Estimated by a model fitted to DFT

Task: estimate the estimated r²SCAN+rVV10 result for R-3m CaCN2(11-20) on Fm-3m RbF(100).
Answer: ideal work of separation 0.6 J m-2

Task: estimate the estimated r²SCAN+rVV10 result for TaTe2(20-1) with a Fe2B(211) overlayer.
Answer: ideal work of separation 1 J m-2

Q: What does estimated r²SCAN+rVV10 give for FeSi(100) with a Ni(110) overlayer (remark: this method failed a lab check: work of separation)?
A: The ideal work of separation is 3.9 J m-2.

Task: estimate the estimated r²SCAN+rVV10 result for HfN(100) with a LaPd3(100) overlayer.
Answer: ideal work of separation 3 J m-2

Q: What does estimated r²SCAN+rVV10 give for CuAlS2(101) with a ZrTe3(001) overlayer (remark: this method failed a lab check: work of separation)?
A: The ideal work of separation is 0.3 J m-2.

Q: What does estimated r²SCAN+rVV10 give for Pm-3m YMg(100) on P63/mmc MgMoN2(0001) (remark: this method failed a lab check: work of separation)?
A: The ideal work of separation is 2.4 J m-2.

Task: estimate the estimated r²SCAN+rVV10 result for Au(111) with a Ti4O5(100) overlayer.
Answer: ideal work of separation 2.4 J m-2

Task: estimate the estimated r²SCAN+rVV10 result for Cu2HgGeS4(110) with a ScGe(001) overlayer (remark: this method failed a lab check: work of separation).
Answer: ideal work of separation 1.9 J m-2

Q: What does estimated r²SCAN+rVV10 give for Pnma Ni2Si(001) on I4/mmm Ca4Bi2O(001) (remark: this method failed a lab check: work of separation)?
A: The ideal work of separation is 1.7 J m-2.

Task: estimate the estimated r²SCAN+rVV10 result for Fm-3m YH2(110) on I4/mcm Nb5Si3(110).
Answer: ideal work of separation 2.4 J m-2

Task: estimate the estimated r²SCAN+rVV10 result for Cu3TaSe4(100) with a Ni3Sn4(100) overlayer (remark: this method failed a lab check: work of separation).
Answer: ideal work of separation 1.5 J m-2

Q: What does estimated r²SCAN+rVV10 give for CdCN2(01-12) with a LaRu2(100) overlayer (remark: this method failed a lab check: work of separation)?
A: The ideal work of separation is 1.6 J m-2.

Q: What does estimated r²SCAN+rVV10 give for R-3m Ti5Al2C3(0001) on C2/c CaAl4O7(110) (remark: this method failed a lab check: work of separation)?
A: The ideal work of separation is 2.3 J m-2.

Task: estimate the estimated r²SCAN+rVV10 result for DyCl3(010) with a W2C(010) overlayer (remark: this method failed a lab check: work of separation).
Answer: ideal work of separation 1 J m-2

Q: What does estimated r²SCAN+rVV10 give for AgCl(100) with a Rb2HgO2(001) overlayer?
A: The ideal work of separation is 0.3 J m-2.

Task: estimate the estimated r²SCAN+rVV10 result for Sr3As4(010) with a WSi2(110) overlayer (remark: this method failed a lab check: work of separation).
Answer: ideal work of separation 1.5 J m-2

Task: estimate the estimated r²SCAN+rVV10 result for P63/mmc Tl(0001) on R-3c Al2O3(0001) (remark: this method failed a lab check: work of separation).
Answer: ideal work of separation 0.8 J m-2

Task: estimate the estimated r²SCAN+rVV10 result for GaGeTe(0001) with a CdCN2(01-12) overlayer.
Answer: ideal work of separation 0.4 J m-2

Task: estimate the estimated r²SCAN+rVV10 result for Co2AlSi2(01-11) with a Cr5B3(001) overlayer.
Answer: ideal work of separation 5.1 J m-2

Q: What does estimated r²SCAN+rVV10 give for ThOS(001) with a HfSiS(001) overlayer (remark: this method failed a lab check: work of separation)?
A: The ideal work of separation is 0.3 J m-2.

Task: estimate the estimated r²SCAN+rVV10 result for BaF2(110) with a NbRh3(110) overlayer (remark: this method failed a lab check: work of separation).
Answer: ideal work of separation 0.9 J m-2

Q: What does estimated r²SCAN+rVV10 give for LiF(100) with a CuScO2(11-20) overlayer?
A: The ideal work of separation is 0.8 J m-2.

Task: estimate the estimated r²SCAN+rVV10 result for ferroelectric orthorhombic HfO2(100) with a monoclinic BiVO4(010) overlayer.
Answer: ideal work of separation 2.3 J m-2

Q: What does estimated r²SCAN+rVV10 give for P-3m1 MgCl2(0001) on Ibam Ba2ZnAs2(110)?
A: The ideal work of separation is 0.2 J m-2.

Q: What does estimated r²SCAN+rVV10 give for NiSi2(110) with an YRh2(110) overlayer?
A: The ideal work of separation is 3.6 J m-2.

Q: What does estimated r²SCAN+rVV10 give for Cu2SnTe3(101) with a fcc Co(110) overlayer?
A: The ideal work of separation is 2.2 J m-2.

Q: What does estimated r²SCAN+rVV10 give for YbPd(110) with a ZrRh3(111) overlayer?
A: The ideal work of separation is 3.1 J m-2.

Task: estimate the estimated r²SCAN+rVV10 result for ScN(100) with a CaMg2Bi2(0001) overlayer.
Answer: ideal work of separation 0.9 J m-2

Q: What does estimated r²SCAN+rVV10 give for P4/nmm SrHBr(001) on Pnma Ca2Si(100)?
A: The ideal work of separation is 0.3 J m-2.

Q: What does estimated r²SCAN+rVV10 give for Bi2SiO5(110) with a Ni3Sn4(100) overlayer (remark: this method failed a lab check: work of separation)?
A: The ideal work of separation is 1.4 J m-2.

Q: What does estimated r²SCAN+rVV10 give for Cu(111) with a Zr3AlN(021) overlayer?
A: The ideal work of separation is 3.5 J m-2.

Q: What does estimated r²SCAN+rVV10 give for InGaAs2(100) [zincblende (110)] with a Sc5Si3(10-10) overlayer (remark: this method failed a lab check: work of separation)?
A: The ideal work of separation is 2.2 J m-2.